| Crystal | Symmetry | Method | n (E ∥ c, λ = 589 nm) |
|---|---|---|---|
| rhombohedral K₅H₄F | R3̄m | ML-r²SCAN shifted to the HSE06 gap | 1.59 |
| Cs6K4Pb5Br25Cl5 | R3 | ML-r²SCAN+U+rVV10 shifted to the HSE06 gap | 2.10 |
| K2LiAlAs2 | Cmce | ML-r²SCAN+rVV10 shifted to the HSE06 gap | 2.94 |
| orthorhombic LiScCl₄ | Imma | ML-r²SCAN+U shifted to the HSE06 gap | 1.81 |
| triclinic C₅H₁₀ClIO | P1̄ | ML-r²SCAN+rVV10 shifted to the HSE06 gap | 1.74 |
| rhombohedral CuSnAsS₄ | R3̄ | ML-r²SCAN+rVV10 shifted to the HSE06 gap | 3.52 |
| trigonal LiBNiF₆ | P3̄1c | ML-r²SCAN+U shifted to the HSE06 gap | 1.43 |
| orthorhombic Ag₃LuF₆ | Immm | ML-r²SCAN+U shifted to the HSE06 gap | 1.66 |
| hexagonal W₄SeS₇ | P6₃mc | ML-r²SCAN shifted to the HSE06 gap | 3.02 |
| trigonal CaGaGeH | P3m1 | ML-r²SCAN+rVV10 shifted to the HSE06 gap | 4.01 |
| tetragonal Y₂O(TeO₃)₂ | P4₂/ncm | ML-r²SCAN shifted to the HSE06 gap | 2.14 |
| orthorhombic Ba₂In₆O₁₁ | Pnnm | ML-r²SCAN shifted to the HSE06 gap | 2.03 |
| orthorhombic Bi₂Te₂As₃P₃N₁₄ | C222 | ML-r²SCAN shifted to the HSE06 gap | 2.65 |
| tetragonal Cs₃K₂RhMo₄O₁₆ | I4̄2d | ML-r²SCAN shifted to the HSE06 gap | 1.85 |
| triclinic NaSrLi₃Sm₃YS₉ | P1̄ | ML-r²SCAN shifted to the HSE06 gap | 2.38 |
| orthorhombic Na₄LiBr₅ | Immm | ML-r²SCAN+rVV10 shifted to the HSE06 gap | 1.75 |